# Machine-learning estimates (not first-principles results)

ML-r²SCAN run on Ta6Ni12Ag9B4Pd26 (I4) finished: plasma frequency along the direction where it is highest = 2.8 eV
ML-r²SCAN run on CrGa₃Cd₂O₈ (R3̄m, no. 166) finished: magnon bandwidth W = 3 meV
ML-r²SCAN run on Li3Sr2TaN4 (C2/c) finished: n-type DOS effective mass = 1.2 m0
ML-r²SCAN+rVV10 run on AuCu₃Nb₃Sc₂O₁₅ (P3m1, no. 156) finished: maximum local magnetic moment = 0.6 μB
ML-r²SCAN, against HSE06's band edges run on AlCa₃Na₃P₄ (P6₃mc, no. 186), Si incorporated on the Al sublattice finished: depth ΔE of the deepest defect level from the closer of Ec and Ev = 0.38 eV
ML-r²SCAN run on In₃ZnMg (P2₁/m, no. 11) finished: lowest plasma frequency ωp = 6.4 eV
ML-r²SCAN+rVV10 run on Cs₂TeSe₄ (C2, no. 5) finished: zero-point vibrational energy (ZPVE) = 18 meV atom⁻¹
ML-r²SCAN+U run on V₂Ta₂CuO₈ (C2, no. 5) finished: separation between the lowest conduction band and the next one of the same spin = 0.1 eV
ML-r²SCAN+U run on TaCoSr₃O₇ (F4̄3m, no. 216) finished: volume = 13 Å3/atom
ML-r²SCAN run on NaCaV4AgO12 (P-1) finished: elastic constant C12 = 42 GPa
ML-r²SCAN+U run on Pb₂AlMg₆O₁₂ (P4₂/m, no. 84) finished: vibrational Helmholtz energy A_vib at 50 K = 68 meV atom⁻¹
ML-r²SCAN+rVV10 run on Hg₃Se₂ (R3̄m, no. 166) finished: elastic constant C11 = 52 GPa
ML-r²SCAN with spin–orbit coupling run on Zn₄AtBr₄Cl₃ (Ima2, no. 46) finished: valence-band spin-splitting constant = 0.117 eV Å
ML-r²SCAN run on InNiV₄ (Cmmm, no. 65) finished: real relative permittivity (n² − k²) at 633 nm = 4
ML-HSE06 run on (102) CuSrTeF surface (P4/nmm, no. 129), from the bulk band edges finished: electron affinity = 1.7 eV
ML-r²SCAN with spin–orbit coupling run on Ta₆Co₄O₁₉ (I23, no. 197) finished: r2SCAN+SOC band gap = 1.6 eV